Approximate values from a learned model for real and hypothetical materials.

At the ML-DFT-r2SCAN level, lanthanum zirconium aluminum silicide (LaZrAl2Si2) (space group #31) shows a bulk modulus B of 95 GPa.